{"compound": "BiGaZnSe", "space_group": "P3m1, trigonal", "method": "ML-r²SCAN", "bulk modulus of elasticity [GPa]": 50}
{"compound": "AgGe3B3Pt23F6", "space_group": "R3", "method": "ML-r²SCAN", "bulk modulus of elasticity [GPa]": 142}
{"compound": "Ga4Ti4MgSr10Ba", "space_group": "P4/mmm, tetragonal", "method": "ML-r²SCAN", "bulk modulus of elasticity [GPa]": 26}
{"compound": "Ca3ScAgSnSe6", "space_group": "P21", "method": "ML-r2SCAN+rVV10", "bulk modulus of elasticity [GPa]": 55}